Estimates, from a fitted model

Columns: ML-estimated melting point [kelvin]; ML-estimated Young's modulus [GPa]; ML-estimated mean atomic volume [Å³]; ML-estimated highest Γ-point phonon frequency [cm⁻¹]; ML-estimated ΔH_f [eV/atom]
BaCd3F8 (space group Fm-3m) is 1298, 73, 14.47, 390, -2.9
K₄La₃Si₂F₂₁ is 980, 55, 14.62, 660, -3.9
Ru0.8Rh0.2Se1.95 is 1515, 200, 17.58, 290, -0.54
ordered CeAl₀.₂₅In₂.₇₅ is 1378, 80, 25.7, 190, -0.52
CsBa₂TiBr₅Cl₄ is 783, 21, 32.9, 350, -2.2
I₃SP is 433, 15, 36.3, 510, -0.19
CsY₃Al₃Cu₂Ni₂ is 1177, 80, 21.0, 330, -0.43
K2GeO3 is 1267, 54, 17.18, 790, -2.1
Cs₂PdBr₄ is 734, 13, 41.8, 240, -1.4
Eu₂Ge₂O₇ is 1757, 140, 13.47, 850, -2.7
TaFe₄Sb₃O₁₆ is 1675, 250, 10.95, 810, -1.9
BeZrPd₄ is 1629, 170, 14.46, 410, -0.69
ZrFe is 1805, 170, 16.30, 220, -0.19
K3Ca3NdCl12 is 894, 27, 28.7, 280, -2.6
ClO₂ is 222, 18, 17.34, 1100, 0.02
NdRb₃F₆ is 1257, 35, 21.4, 400, -3.5